Estimates, from a fitted model

For each compound: ML-estimated formation enthalpy [eV/at.]; ML-estimated elastic modulus [GPa]; ML-estimated heat conductivity [W/(cm K)]
SmNiO4 is -2.07 164 0.053
BaV2ZnTeO10 is -2.23 87 0.0209
Yb3Bi5O12 is -2.29 101 0.0202
Zr2C is -0.82 162 0.331
Hg0.95Ba0.05Se is -0.30 38.2 0.0061
FeNi2Sb6As3 is -0.17 126 0.056
Eu2Te3 is -1.57 48.4 0.0139
Li0.8In1.2 is -0.26 46.1 0.380
YbRhS3 is -1.28 112 0.0291
AsF3 is -2.19 16.8 0.0129
Sm2Pt2O7 is -2.21 222 0.057
Ti0.65Nb0.35O2 [P42/mnm, tetragonal] is -3.10 257 0.0392
BiOs is 0.38 138 0.119
MoI5 is -0.20 17.2 0.0098
SrZn is -0.19 30.6 0.301
La2W2Se9 is -1.03 48.4 0.0103
BiS0.9Se0.1I is -0.40 30.5 0.0065
GaN0.93As0.07 [P63mc, hexagonal] is -0.66 259 0.365
SPI is -0.18 21.6 0.0205
Fe2(SO3)3 is -1.49 64 0.0279
SbF5 is -2.26 34.3 0.0257
NiIn2O4 is -1.71 159 0.071
Sr14Si19 is -0.46 73 0.0457
NbAl1.72Cu0.28 is -0.42 233 0.149